Surrogate-model predictions

According to ML-predicted HSE06, the nearest-neighbour pair of a single N interstitial and As on the C sublattice in 4H-SiC (remark: shallow levels aren't counted) has a transition level above valence band (+2/+1) of 0.8 eV.
At the surrogate HSE06 level, the nearest-neighbour pair of the Mg_B substitutional defect and a vacant As site in c-BAs shows a binding energy (positive if they attract) (Fermi level at the conduction band's bottom) of 1.27 eV.
At the ML-HSE06 level, the O_N-Cu_i pair in cubic BN (remark: shallow levels aren't counted) shows a charge transition level (+3/+2) below the conduction band minimum of 5.63 eV.
According to surrogate HSE06, the Sr_Hf-Cr_i pair in HfZrO4 (Pc) (an ordered alloy) (remark: shallow levels aren't counted) has a -2/-3 level below the conduction band minimum of 0.41 eV.
According to ML-predicted HSE06, an extra, interstitial iron atom next to an extra, interstitial oxygen atom in monoclinic HfO2 has a pair binding energy at total charge +4 of 0.07 eV.
At the ML-HSE06 level, Lu on Al's site next to N on O's site in theta-Al2O3 (C2/m) shows a neutral complex dissociation energy of -0.09 eV.
According to surrogate HSE06, an empty Zn lattice site in the first coordination shell of substitutional Zr on the Zn site in zinc-blende ZnSe (F-43m) has a binding energy (positive if they attract) (Zr_Zn(+2) + v_Zn(-1) → Zr_Zn–v_Zn(+1)) of 1.06 eV.
At the ML-predicted HSE06 level, a C interstitial beside a Zn atom occupying a Ge site in Ge-I shows a binding energy, neutral complex from neutral partners of 1.55 eV.
According to estimated HSE06, the Ti_Si-N_i pair in diamond cubic Si has a stabilization energy of the pair in Ti_Si(0) + N_i(+1) → Ti_Si–N_i(+1) of 0.74 eV.
According to ML-HSE06, Ga on C's site next to Sn on C's site in diamond has a neutral binding energy of 0.13 eV.
According to ML-predicted HSE06, interstitial nitrogen beside interstitial copper in baddeleyite (ZrO2) (remark: shallow levels aren't counted) has a transition level above valence band (+3/+2) of 1.95 eV.
At the ML-predicted HSE06 level, the 0 state of interstitially diffusing Ti in ZnO (wurtzite) shows a diffusion barrier of 1.17 eV.